ML estimates:

With ML-r²SCAN, we obtain for MnCu2SnBS5 (Cmcm) (remark: without LO-TO splitting) a highest optical phonon frequency at Γ of 752 cm-1.

With ML-PBEsol+U, we obtain for ZnSnO3 (R-3) (remark: without LO-TO splitting) a highest optical phonon frequency at Γ of 627 cm-1.

With ML-r²SCAN+U, we obtain for FrRbCu2Sn2F12 (I4/mmm) (remark: without LO-TO splitting) a highest optical phonon frequency at Γ of 549 cm-1.

Calculations on Rb5Lu2SiF15 (P21/c) with ML-r²SCAN (remark: without LO-TO splitting) yield a highest optical phonon frequency at Γ of 728 cm-1.

With ML-r²SCAN, we obtain for RaSb(SeO3)2Cl (Cmc2_1) (remark: without LO-TO splitting) a highest optical phonon frequency at Γ of 841 cm-1.

Calculations on CuNi4Ag3Au3F22 (C2/c) with ML-r²SCAN+U (remark: without LO-TO splitting) yield a highest optical phonon frequency at Γ of 558 cm-1.

Calculations on SrBiAs3O10 (P4) with ML-r²SCAN (remark: without LO-TO splitting) yield a highest optical phonon frequency at Γ of 922 cm-1.

With ML-r²SCANh, we obtain for SrHf(PO4)2 (C2/m) (remark: without LO-TO splitting) a highest optical phonon frequency at Γ of 1212 cm-1.

Calculations on RuSeS (P2_13) with ML-r²SCAN (remark: without LO-TO splitting) yield a highest optical phonon frequency at Γ of 378 cm-1.

With ML-r²SCAN, we obtain for CaF2 (P4_12_12) (remark: without LO-TO splitting) a highest optical phonon frequency at Γ of 430 cm-1.

Calculations on Sr2ZrSe4 (P2_1/m) with ML-r²SCAN+rVV10 (remark: without LO-TO splitting) yield a highest optical phonon frequency at Γ of 294 cm-1.

Calculations on Cs2Te (Pnma) with ML-r²SCAN+rVV10 (remark: without LO-TO splitting) yield a highest optical phonon frequency at Γ of 107 cm-1.

Calculations on InVO3 (Pnma) with ML-r²SCAN+U (remark: without LO-TO splitting) yield a highest optical phonon frequency at Γ of 680 cm-1.

Calculations on Ba3Sc2As4 (Pnma) with ML-HSEsol (remark: without LO-TO splitting) yield a highest optical phonon frequency at Γ of 301 cm-1.

Calculations on Fe21H8IrO36 (R3) with ML-r²SCAN+U (remark: without LO-TO splitting) yield a highest optical phonon frequency at Γ of 2647 cm-1.

With ML-r²SCAN, we obtain for Ta3Sn (I-4) (remark: without LO-TO splitting) a highest optical phonon frequency at Γ of 235 cm-1.

With ML-r²SCAN, we obtain for Na4Nb2HgH2F18 (P-1) (remark: without LO-TO splitting) a highest optical phonon frequency at Γ of 2678 cm-1.

With ML-r²SCAN, we obtain for Zr3N2 (P-3m1) (remark: without LO-TO splitting) a highest optical phonon frequency at Γ of 505 cm-1.

Calculations on CaGaAlS4 (P4/nbm) with ML-r²SCAN (remark: without LO-TO splitting) yield a highest optical phonon frequency at Γ of 495 cm-1.

With ML-r²SCANh, we obtain for Sc2TiCdO6 (R3m) (remark: without LO-TO splitting) a highest optical phonon frequency at Γ of 738 cm-1.

With ML-PBEsol+U, we obtain for CoMnAlO4 (P4122) (remark: without LO-TO splitting) a highest optical phonon frequency at Γ of 716 cm-1.

With ML-r²SCAN+rVV10, we obtain for Mg4O3S (Pmm2) (remark: without LO-TO splitting) a highest optical phonon frequency at Γ of 592 cm-1.

With ML-r²SCAN+rVV10, we obtain for KDyS2 (P-1) (remark: without LO-TO splitting) a highest optical phonon frequency at Γ of 282 cm-1.

With ML-r²SCAN, we obtain for CsRu2S2 (I4/mmm) (remark: without LO-TO splitting) a highest optical phonon frequency at Γ of 369 cm-1.